Estimates, from a fitted model

For each compound: ML-estimated total thermal conductivity [W m⁻¹ K⁻¹]; ML-estimated volume per atom [Å³]; ML-estimated heat of formation [eV/atom]; ML-estimated Debye temperature θ_D [K]; ML-estimated highest Γ-point phonon frequency [cm⁻¹]
ScTi2HO6: 3.54 10.8 -3.1 580 1600
Na3SeO4F: 1.76 13.7 -1.9 351 950
Y2HgSe4 (Fd-3m): 1.27 28 -1.6 186 230
AlSb0.23As0.77: 21.5 24 -0.50 361 380
Li2Sb3I2Cl9: 0.473 29 -1.1 157 340
Ca4Ti3GeO12: 2.66 11.1 -3.2 630 800
cesium thallium selenide CsTlSe: 0.463 38 -0.8 107 140
SbSnV: 4.15 21 -0.15 252 250
iron lanthanum ytterbium oxide Fe4LaYb3O10: 3.45 12.2 -2.7 407 660
cubic potassium strontium fluoride KSrF3 (Pm-3m, no. 221): 3.04 19.0 -3.7 336 340
praseodymium zirconium antimonide Pr0.09Zr1.91Sb: 4.67 23 -0.8 258 250
Nd2Tl3SbTe6: 0.53 34 -0.8 156 150
dysprosium bismuth telluride DyBiTe: 13.8 29 -1.1 193 140
AuCl5O14: 1.76 15.2 -0.07 198 1300
B2Si2O7: 8.4 10.9 -2.9 703 1400
Cd0.8Sr0.2F2: 1.54 13.5 -2.8 320 390